Compound; Symmetry; Functional; Atomization energy per atom [eV atom⁻¹]
tetragonal AuCuIn10S16; I-4; ML-r2SCAN; 3.47
monoclinic ThTiGe2; Cm; ML-r2SCAN; 5.35
Na3Sr2SbO6; P2; ML-r2SCAN; 4.39
ScZrPd; P4/nmm; ML-r2SCAN; 5.17
RbCuF5; Immm; ML-r2SCAN; 3.13
tetragonal LiSnSb; P4/nmm; ML-r2SCAN; 2.71
monoclinic K3Na3LaTmBi4S12; C2/m; ML-r2SCAN+rVV10; 3.91
Hf2MgO; Cmcm; ML-r2SCAN+rVV10; 5.92